Values estimated by a neural network for possibly hypothetical materials:

Ca4Ta8Co3C6 (Pma2, No. 28) | ML-DFT (r2SCAN) | magnetisation: 0.006 T
Ti3Nb2Mn5 (P-3m1, No. 164) | ML-DFT (r2SCAN) | magnetisation: 0.258 T